Output of a DFT surrogate for possibly hypothetical materials:

We ran an ML model of the study of a defect (r²SCAN, against HSE06's band edges) on Sb on Ge's site in BaIn2GeP4 (C2/m) (remark: further charges may be stable) and found that its ΔE<sub>f</sub> of the defect at midgap under optimal growth conditions for its formation is 1.0 eV.
When K incorporated on the Ba sublattice in barium tungsten oxide (P2<sub>1</sub>/c) (at the defect's most favorable μ limit) is calculated with ML-r²SCAN with HSE06 band edges (remark: further charges may be stable), the energy of defect formation with the Fermi level at the gap centre is 0.2 eV.
We ran ML-r²SCAN with HSE06 band edges on Ni on Ca's site in CaBi2O4 (C2/c) (in the growth that favours it most) (remark: further charges may be stable) and found that its energy of defect formation with the Fermi level at the gap centre is 0.6 eV.
We ran an ML model of the study of a defect (r²SCAN, against HSE06's band edges) on Cl in an interstitial position in K<sub>3</sub>NaMg<sub>2</sub>Si<sub>2</sub>O<sub>8</sub> (C2) (remark: further charges may be stable) and found that its ΔE<sub>f</sub> of the defect at midgap under optimal growth conditions for its formation is 2.3 eV.
We ran ML-r²SCAN with HSE06 band edges on B incorporated on the Si sublattice in Al<sub>2</sub>SiO<sub>5</sub> (Pnma) (at the defect's most favorable μ limit) (remark: further charges may be stable) and found that its energy of defect formation with the Fermi level at the gap centre is 0.8 eV.
When Al incorporated on the Ge sublattice in CaGeSiS<sub>4</sub> (P2<sub>1</sub>/m) (at the defect's most favorable μ limit) is calculated with ML-r²SCAN+rVV10 with HSE06 band edges (remark: further charges may be stable), the energy of defect formation with the Fermi level at the gap centre is 1.5 eV.
When Ni incorporated on the In sublattice in orthorhombic perovskite bismuth indate (Pna2<sub>1</sub>) (at the defect's most favorable μ limit) is calculated with ML-r²SCAN with HSE06 band edges (remark: further charges may be stable), the energy of defect formation with the Fermi level at the gap centre is 0.1 eV.
We ran an ML model of the study of a defect (r²SCAN, against HSE06's band edges) on O vacancy in Bi2O3 (P1) (remark: further charges may be stable) and found that its ΔE<sub>f</sub> of the defect at midgap under optimal growth conditions for its formation is -0.1 eV.